# Predictions of a model fitted to DFT for real and hypothetical materials (not calculations)

amorphous Y2Zr2O7 on Si | ML-r2SCAN with hybrid band edges (remark: a learned potential made the glass; this method failed a lab check) | conduction band offset (CBO, Y₂Zr₂O₇ relative to Si): 1.5 eV
film of a-HfSnO₄ on silicon | ML-r2SCAN with hybrid band edges (remark: a learned potential made the glass; this method failed a lab check) | conduction band offset (CBO, HfSnO₄ relative to Si): -0.1 eV
film of a-Sr₀.₈B₀.₂O₁.₁ on 4H-SiC | ML-r2SCAN with hybrid band edges (remark: a learned potential made the glass; this method failed a lab check) | conduction band offset (CBO, Sr₀.₈B₀.₂O₁.₁ relative to 4H-SiC): -0.3 eV
amorphous Si0.7Ta0.3O2.15 on 4H-SiC | ML-r2SCAN with hybrid band edges (remark: a learned potential made the glass; this method failed a lab check) | conduction band offset (CBO, Si₀.₇Ta₀.₃O₂.₁₅ relative to 4H-SiC): 1.5 eV
amorphous P0.7Si0.3O2.35 on monolayer MoSe2 | ML-r2SCAN with hybrid band edges (remark: a learned potential made the glass; this method failed a lab check) | conduction band offset (CBO, P₀.₇Si₀.₃O₂.₃₅ relative to MoSe₂): 2.3 eV
film of a-Al₂Hf₂O₇ on indium antimonide | ML-r2SCAN with hybrid band edges (remark: a learned potential made the glass; this method failed a lab check) | conduction band offset (CBO, Al₂Hf₂O₇ relative to InSb): 3.5 eV
film of a-Er₂Zr₂O₇ on InGaAs₂ | ML-r2SCAN with hybrid band edges (remark: a learned potential made the glass; this method failed a lab check; 4f levels left out) | conduction band offset (CBO, Er₂Zr₂O₇ relative to InGaAs₂): 2.6 eV
amorphous Ge0.7Ga0.3O1.85 on SiGe3 | ML-r2SCAN with hybrid band edges (remark: a learned potential made the glass; this method failed a lab check) | conduction band offset (CBO, Ge₀.₇Ga₀.₃O₁.₈₅ relative to SiGe₃): 0.7 eV